Values estimated by a neural network for possibly hypothetical materials (not simulated directly):

ML-r²SCAN run on La₂Ni₄ScGa₃ (P4̄m2) finished: sound velocity v_T (shear mode) = 1.78 km s⁻¹
ML-r2SCAN+U run on AgCuZnF₆ (P4₂/nmc) finished: sound velocity v_T (shear mode) = 2.15 km s⁻¹
ML-r²SCAN run on NiCa₂GeN (P3m1) finished: sound velocity v_T (shear mode) = 3.02 km s⁻¹
ML-r²SCAN run on Ra₂V₃ZnIrO₁₃ (P1̄) finished: sound velocity v_T (shear mode) = 2.26 km s⁻¹
ML-r²SCAN run on Y2CuAl3 (P63/mmc) finished: sound velocity v_T (shear mode) = 3.62 km s⁻¹
ML-r²SCAN run on MgSc7Ga8Fe16P8 (R3m) finished: sound velocity v_T (shear mode) = 3.31 km s⁻¹
ML-r²SCAN run on Y₁₀Zn₆Ni₅Sn₃ (P3̄1m) finished: sound velocity v_T (shear mode) = 2.37 km s⁻¹
ML-r²SCAN run on FeTiAsO6 (P-31c) finished: sound velocity v_T (shear mode) = 4.57 km s⁻¹
ML-r²SCAN run on VCo₅Pt₆ (Immm) finished: sound velocity v_T (shear mode) = 2.60 km s⁻¹
ML-r2SCAN+rVV10 run on Cs₂GeBr₆ (Fm3̄m) finished: sound velocity v_T (shear mode) = 1.36 km s⁻¹
ML-r²SCAN run on Mg₂Pd₄InSn (R3̄m) finished: sound velocity v_T (shear mode) = 2.20 km s⁻¹
ML-r²SCAN run on Sc₄Nb₃In₂Cu₃ (R3̄m) finished: sound velocity v_T (shear mode) = 2.52 km s⁻¹
ML-r²SCAN run on CaNi₃Zn₉ (C2/m) finished: sound velocity v_T (shear mode) = 2.40 km s⁻¹
ML-r²SCAN run on Na₅Hf₁₂Ti₈N₂₅ (P1̄) finished: sound velocity v_T (shear mode) = 3.84 km s⁻¹
ML-r²SCAN run on O5Zn2N (I4/mcm) finished: sound velocity v_T (shear mode) = 2.63 km s⁻¹
ML-r²SCAN run on MgCr4S8 (R3m) finished: sound velocity v_T (shear mode) = 3.10 km s⁻¹
ML-r²SCAN run on In₄Ni₃Ga (R3̄m) finished: sound velocity v_T (shear mode) = 2.06 km s⁻¹
ML-r²SCAN run on CaSnF₆ (R3̄) finished: sound velocity v_T (shear mode) = 2.04 km s⁻¹
ML-r²SCAN run on MnNb₆In₆RhAu₃ (P4̄2m) finished: sound velocity v_T (shear mode) = 2.30 km s⁻¹
ML-r²SCAN run on YIr₂Au₃ (P6/mmm) finished: sound velocity v_T (shear mode) = 1.87 km s⁻¹
ML-r2SCAN+rVV10 run on BiS₂ (P1̄) finished: sound velocity v_T (shear mode) = 1.73 km s⁻¹
ML-r²SCAN run on Ti₅Fe₅CuGeSb₆ (P6₃/mcm) finished: sound velocity v_T (shear mode) = 2.74 km s⁻¹
ML-r²SCAN run on Sr2CoPdP2 (P-6m2) finished: sound velocity v_T (shear mode) = 2.83 km s⁻¹
ML-r²SCAN run on NaCoGe₂O₆ (P3̄1m) finished: sound velocity v_T (shear mode) = 3.33 km s⁻¹